ML-r2SCAN+rVV10 gives tetragonal In3Te2P3Se6S4 (P-4) a predicted bandgap energy of 1.76 eV.
ML-DFT-r2SCAN predicts that monoclinic Sc3In5SiRh4 (P2/m) has a predicted bandgap energy of 0.00 eV.
ML-r2SCAN+rVV10 gives tetragonal CrAlPdSe4 (P-4m2) a predicted bandgap energy of 0.00 eV.
ML-DFT-r2SCAN predicts that Ru4Ir3 (P63/m) has a predicted bandgap energy of 0.00 eV.
ML-r2SCAN+rVV10 gives orthorhombic ordered Cs0.5Rb0.5Hf2Dy2N5 (Pmc21) (remark: 4f levels left out) a predicted bandgap energy of 1.16 eV.
ML-r2SCAN+rVV10 predicts that TaSi3GeN7 (Cmce) has a predicted bandgap energy of 1.65 eV.
ML-DFT-r2SCAN predicts that orthorhombic PdP2 (palladium diphosphide) (Cmmm) has a predicted bandgap energy of 0.00 eV.
ML-rev-vdW-DF2 gives orthorhombic Si2S (Pmmn) a predicted bandgap energy of 0.00 eV.